| Crystal | Theory | Remark | Predicted gap with tail states [eV] |
|---|---|---|---|
| a-(Ga<sub>2</sub>O<sub>3</sub>)<sub>0.485</sub>(SrO)<sub>0.462</sub>(Ta<sub>2</sub>O<sub>5</sub>)<sub>0.054</sub> | ML-HSE06 | a learned potential made the glass | 4.45 |